Surrogate-model predictions (not calculations).

crystal, theory, remark, valence band discontinuity ΔEv (positive if higher in the first layer) [eV]
"ZnMgSe (93.75% Zn)–InAlP (37.5% In) heterointerface, coherently strained to (001)-oriented GaAs", ML-HSE06 + SOC, this method failed a lab check, -0.2